# Predictions of a model fitted to DFT (not simulated directly)

glassy Ti0.84Li0.16O1.76
functional: ML-r2SCAN
remark: a learned potential made the glass
static k value: 29.0

AuO [#14]
functional: ML-r2SCAN
static dielectric constant ε_0: 12.2

glassy Ta0.44Sr0.39Al0.17O1.745
functional: ML-r2SCAN
remark: a learned potential made the glass
static k value: 13.5

C7F14ClNS2Sn [#2]
functional: ML-r2SCAN+rVV10
effective mass of electrons: 7.4 m_0